Surrogate-model predictions

film of B2 NdZn(110) on trigonal AgScSe2(10-12)
functional: ML-r2SCAN+rVV10
remark: this method failed a lab check: work of separation
work of separation W_sep: 1.5 J m-2

CuZn(110) on V-ended V3Si(001) (A15 structure)
functional: ML-r2SCAN+rVV10
remark: this method has passed no lab check, and failed one on pairs that react
work of separation W_sep: 3.28 J m-2

film of orthorhombic CuSe2(101) on orthorhombic Te2SO7(010)
functional: ML-r2SCAN+rVV10
remark: this method failed a lab check: work of separation
work of separation W_sep: 0.17 J m-2

film of orthorhombic Nb2B3(010) on tetragonal HfH2(101)
functional: ML-r2SCAN+rVV10
work of separation W_sep: 3.08 J m-2

film of cubic TiRu(110) on TiO2(110) (P42/mnm)
functional: ML-r2SCAN+rVV10
remark: this method failed a lab check: work of separation
work of separation W_sep: 2.64 J m-2

film of tetragonal MnPd(001) on cubic SrMg(110)
functional: ML-r2SCAN+rVV10
work of separation W_sep: 2.32 J m-2

film of MgCu2-type ScNi2(110) on hexagonal close-packed Os(0001)
functional: ML-r2SCAN+rVV10
work of separation W_sep: 4.91 J m-2

film of hexagonal SrPd5(11-21) on rhombohedral La2GeI2(0001)
functional: ML-r2SCAN+rVV10
remark: this method failed a lab check: work of separation
work of separation W_sep: 0.72 J m-2

film of rhombohedral CaUO4(01-12) on orthorhombic BaMgF4(010)
functional: ML-r2SCAN+rVV10
work of separation W_sep: 0.42 J m-2

film of orthorhombic ScSi(001) on tetragonal MgH2(100)
functional: ML-r2SCAN+rVV10
remark: this method failed a lab check: work of separation
work of separation W_sep: 1.13 J m-2

film of C49 ZrSi2(021) on tetragonal TaP(001)
functional: ML-r2SCAN+rVV10
work of separation W_sep: 3.93 J m-2

film of monoclinic Ni3Sn4(100) on orthorhombic Ru2Si(001)
functional: ML-r2SCAN+rVV10
work of separation W_sep: 3.52 J m-2

film of trigonal CaMg2N2(10-11) on orthorhombic MgB4(001)
functional: ML-r2SCAN+rVV10
work of separation W_sep: 2.08 J m-2

film of antifluorite Rh2P(110) on TiSi2(021) (Cmcm)
functional: ML-r2SCAN+rVV10
work of separation W_sep: 3.03 J m-2

Cmcm CaTi2O4(001) on Fm-3m NiSi2(110)
functional: ML-r2SCAN+rVV10
work of separation W_sep: 1.68 J m-2

film of cubic LaPd3(100) on cubic MgAu(100)
functional: ML-r2SCAN+rVV10
work of separation W_sep: 3.15 J m-2